crystal; symmetry; functional; electron effective mass [m_e]
TlAuF4; I4/mcm; ML-r2SCAN; 1.52
HNO3; P21/c; ML-r2SCAN+rVV10; 6.7
monoclinic Ge₃BF₉; P2₁/c, monoclinic; ML-r2SCAN+rVV10; 2.10
wurtzite-stannite SnHgAg₂S₄; -; ML-HSE06 with spin-orbit coupling where it matters, over all directions; 0.128
C2H8IClN4S2; C2/c; ML-r2SCAN+rVV10; 3.6
monoclinic Pd₂CuZnF₉; C2/m, monoclinic; ML-r2SCAN; 6.9
AcGaZrO5; C2/c; ML-r2SCAN; 0.49
tetragonal PaNa₂Cl₆; P4₂/mnm, tetragonal; ML-r2SCAN+rVV10; 25.9
MgNb2V2O8; P1; ML-r2SCAN+U; 6.7
monoclinic Pb₂Mg₂KRb₃; Pm, monoclinic; ML-r2SCAN; 0.229
S2Br2; Aea2; ML-r2SCAN+rVV10; 1.89
tetragonal MgF₂; P4₂/mnm, tetragonal; ML-r2SCAN+U; 0.52
monoclinic YTbH₂₄N₃₂O₁₂; P2₁/c, monoclinic; ML-r2SCAN+rVV10; 15.3
triclinic Cu₂Ti₁₃ScNa₄O₂₈; P1̄, triclinic; ML-r2SCAN+U; 11.8
rhombohedral TcK₂I₆; R3̄, rhombohedral; ML-r2SCAN+rVV10; 2.24
triclinic Pb₃CdZn₂O₁₂H₆; P1̄, triclinic; ML-r2SCAN+rVV10; 0.30